Predictions of a model fitted to DFT for known or invented materials

amorphous As30Sb23Ge15Se20Te12 | ML-HSE (remark: a learned potential made the glass) | estimated bandgap energy with band tails omitted: 1.46 eV
amorphous Al-Ta-Ti-Si-O (cation ratio Al:Ta:Ti:Si = 50:28:13:9) | ML-r²SCAN (remark: a learned potential made the glass) | estimated band gap (tail states included): 3.32 eV
amorphous Si28.1Al5.8Y2.6O52.7N10.8 | ML-r²SCAN (remark: a learned potential made the glass) | estimated band gap (tail states included): 3.90 eV
amorphous Si64Ti36 oxynitride with 18% N | ML-r²SCAN (remark: a learned potential made the glass) | estimated band gap (tail states included): 2.21 eV